Estimates from a network trained on simulations for materials that may not exist:

| Compound | Functional | Remark | Result |
|---|---|---|---|
| Ga0.75In0.25N/Ga0.125Al0.875N heterojunction grown on GaN(10−10) | ML-HSE06+SOC | this method failed a lab check | conduction-band edge of Al0.875Ga0.125N above that of In0.25Ga0.75N 1.53 eV |
| In0.9375Al0.0625As0.875Sb0.125/In0.25Al0.75As0.875P0.125 heterojunction grown on InAs0.5625P0.4375(001) | ML-HSE06+SOC | this method failed a lab check | conduction-band edge of In0.25Al0.75As0.875P0.125 above that of In0.9375Al0.0625As0.875Sb0.125 0.85 eV |
| Sn0.0625Ge0.9375/Si heterojunction grown on Zn0.6875Mg0.3125Se(001) | ML-HSE06+SOC | this method failed a lab check | conduction-band edge of Si above that of Ge0.9375Sn0.0625 -0.53 eV |
| AlAs0.625Sb0.375/In0.625Ga0.375As on GaAs(001) | ML-HSE06+SOC | this method failed a lab check | conduction-band edge of In0.625Ga0.375As above that of AlAs0.625Sb0.375 -0.53 eV |
| In0.0625Al0.9375N/In0.1875Al0.8125N on GaN(0001) | ML-HSE06+SOC | this method failed a lab check | conduction-band edge of In0.1875Al0.8125N above that of In0.0625Al0.9375N -0.70 eV |
| AlAs/AlSb0.5625P0.4375 heterojunction grown on GaAs(001) | ML-HSE06+SOC | this method failed a lab check | conduction-band edge of AlP0.4375Sb0.5625 above that of AlAs -0.12 eV |
| Si0.875Sn0.125/Si0.75Ge0.25 on Ge(110) | ML-HSE06+SOC | this method failed a lab check | conduction-band edge of Si0.75Ge0.25 above that of Si0.875Sn0.125 0.00 eV |
| CdS/Al0.5In0.5As heterojunction grown on InAs(001) | ML-HSE06+SOC | this method failed a lab check | conduction-band edge of In0.5Al0.5As above that of CdS 0.32 eV |
| Ga0.75Al0.25N/Al0.9375In0.0625N heterojunction grown on Al0.375Ga0.625N(0001) | ML-HSE06+SOC | this method failed a lab check | conduction-band edge of In0.0625Al0.9375N above that of Al0.25Ga0.75N 0.70 eV |
| MgS0.3125Te0.6875/Zn0.6875Mg0.3125Te on GaSb(001) | ML-HSE06+SOC | this method failed a lab check | conduction-band edge of Zn0.6875Mg0.3125Te above that of MgS0.3125Te0.6875 0.06 eV |
| GaSb0.4375As0.5625/Ga0.0625In0.9375P heterojunction grown on In0.25Al0.75As(001) | ML-HSE06+SOC | this method failed a lab check | conduction-band edge of In0.9375Ga0.0625P above that of GaAs0.5625Sb0.4375 -0.21 eV |
| Ga0.875Al0.125P/Ga0.9375Al0.0625P heterojunction grown on GaP(001) | ML-HSE06+SOC | this method failed a lab check | conduction-band edge of Al0.0625Ga0.9375P above that of Al0.125Ga0.875P 0.03 eV |